Estimates for ideal, clean interfaces

According to ML-estimated r2SCAN+rVV10, the cubic MgPd (111)/α-Ga (100) interface has an interface separation energy of 2.8 J m⁻².
At the ML-estimated r2SCAN+rVV10 level, a TiAl (101)/Si-terminated Mo₅Si₃ (110) (W5Si3 type) stack (remark: this method has passed no lab check, and failed one on pairs that react) shows a work of interfacial separation per unit area of 3.4 J m⁻².
At the ML-estimated r2SCAN+rVV10 level, the orthorhombic ZrTe₅ (021)/cubic Ca₃SnO (110) interface (remark: this method failed a lab check: work of separation) shows an interface separation energy of 1.2 J m⁻².
According to ML-estimated r2SCAN+rVV10, a Rh (001)/LaPO₄ (001) (monazite type) stack (remark: this method failed a lab check: a work of adhesion's change between two substrates) has a work of interfacial separation per unit area of 1 J m⁻².
At the ML-estimated r2SCAN+rVV10 level, the fluorite-type NiSi₂ (110)/monoclinic Cu₂GeSe₃ (010) interface (remark: this method failed a lab check: work of separation) shows an interface separation energy of 1.4 J m⁻².
At the ML-estimated r2SCAN+rVV10 level, P-3m1 NiTe2(0001) on Pnnm OsP2(001) (remark: this method failed a lab check: work of separation) shows an interface separation energy of 1.3 J m⁻².
According to ML-estimated r2SCAN+rVV10, the rhombohedral Sb₂Te₃ (0001)/rhombohedral CaCN₂ (011̄2) interface has an interface separation energy of 0.3 J m⁻².
According to ML-estimated r2SCAN+rVV10, the cubic Rb₂S (111)/rhombohedral MgB₉N (0001) interface has an interface separation energy of 0.9 J m⁻².
At the ML-estimated r2SCAN+rVV10 level, the fcc Ni (100)/orthorhombic NiSi (001) interface shows an interface separation energy of 4.3 J m⁻².
According to ML-estimated r2SCAN+rVV10, F-43m CuBr(110) on P31c Si3N4(10-10) has an interface separation energy of 1.2 J m⁻².
According to ML-estimated r2SCAN+rVV10, the monoclinic NbTe₂ (201̄)/Pu2C3-type Y₂C₃ (110) interface has an interface separation energy of 1.7 J m⁻².
According to ML-estimated r2SCAN+rVV10, the MAX-phase Ti₂AlN (0001)/tetragonal CuAl₂ (110) interface has an interface separation energy of 4 J m⁻².
At the ML-estimated r2SCAN+rVV10 level, the ε-ZnO₂H₂ (001)/rhombohedral SrCN₂ (112̄0) interface shows an interface separation energy of 1.1 J m⁻².
According to ML-estimated r2SCAN+rVV10, the hexagonal WN (101̄0)/rhombohedral Sb (0001) interface has an interface separation energy of 0.5 J m⁻².
According to ML-estimated r2SCAN+rVV10, the tetragonal Ti₅Se₄ (110)/trigonal Sc₂C (0001) interface has an interface separation energy of 1.8 J m⁻².
According to ML-estimated r2SCAN+rVV10, the orthorhombic ScGe₂ (010)/cubic LuMg (111) interface has an interface separation energy of 3.1 J m⁻².